Surrogate-model predictions

Q: What does surrogate HSE give for Sb on C's site next to Sc on Si's site in 4H-SiC [P63mc]?
A: The E_bind for neutral pair from neutral constituents (> 0 is attractive) is 3.31 eV.

Q: What does ML-HSE give for the Mg–Ni complex (Mg_{Ga}–Ni_{i}) in beta-Ga2O3 [C2/m]?
A: The E_bind for (Mg_{Ga}–Ni_{i})^2+ from Mg_{Ga}^0 + Ni_{i}^2+ (> 0 is attractive) is 0.52 eV.